- orthorhombic ErZnAl4 (Cmcm): ML-r2SCAN electrical resistivity at 300 K 18.5 micro-ohm cm
- Al2O3/SiGe stack: ML-r2SCAN with hybrid band edges, after melting in r2SCAN (remark: this method failed a lab check) conduction-band offset ΔEc (barrier for electrons) 2.07 eV